{"formula": "As2 Cs5 Na2 P5", "sg": "Cmmm, orthorhombic", "xc": "ML-DFT-r2SCAN", "remark": "without LO-TO splitting", "ω_max(Γ) [1/cm]": 460}
{"formula": "ScTaO3S", "sg": "I4/mcm", "xc": "ML-r2SCANh", "remark": "without LO-TO splitting", "ω_max(Γ) [1/cm]": 827}
{"formula": "Au2 Cl8 Hg1", "sg": "P1̄, triclinic", "xc": "ML-r2SCAN+rVV10", "remark": "without LO-TO splitting", "ω_max(Γ) [1/cm]": 375}
{"formula": "B2 Fe1 Ni1", "sg": "Pmc2₁, orthorhombic", "xc": "ML-DFT-r2SCAN", "remark": "without LO-TO splitting", "ω_max(Γ) [1/cm]": 755}
{"formula": "Ca4 Sn1 Te5", "sg": "R3̄m, rhombohedral", "xc": "ML-r2SCAN+rVV10", "remark": "without LO-TO splitting", "ω_max(Γ) [1/cm]": 214}
{"formula": "Mo1 O36 Rh22 W1", "sg": "P1, triclinic", "xc": "ML-r2SCAN+U", "remark": "without LO-TO splitting", "ω_max(Γ) [1/cm]": 701}
{"formula": "Ba1 Bi1 O6 Sr1 Y1", "sg": "P222, orthorhombic", "xc": "ML-DFT-r2SCAN", "remark": "without LO-TO splitting", "ω_max(Γ) [1/cm]": 695}
{"formula": "Cu1 S4 Sb1 Y1", "sg": "Imma, orthorhombic", "xc": "ML-DFT-r2SCAN", "remark": "without LO-TO splitting", "ω_max(Γ) [1/cm]": 316}
{"formula": "As2 La1 Na3", "sg": "P3̄m1, trigonal", "xc": "ML-DFT-r2SCAN", "remark": "without LO-TO splitting", "ω_max(Γ) [1/cm]": 211}
{"formula": "Ag2 F1 O3 V1", "sg": "P2₁/c, monoclinic", "xc": "ML-DFT-r2SCAN", "remark": "without LO-TO splitting", "ω_max(Γ) [1/cm]": 883}
{"formula": "C₁₀H₁₄NO₅P", "sg": "P2₁, monoclinic", "xc": "ML-DFT-r2SCAN", "remark": "without LO-TO splitting", "ω_max(Γ) [1/cm]": 3307}
{"formula": "Rb3Sc2Cl9", "sg": "R-3c", "xc": "ML-r2SCAN+rVV10", "remark": "without LO-TO splitting", "ω_max(Γ) [1/cm]": 359}